Compound  Theory  Remark  Electron barrier [eV]
NiGe (011) (Pnma)/Li₂CN₂ (213) (I4/mmm)  ML-r2SCAN+rVV10 with HSE06 band edges  this method failed a lab check  2.5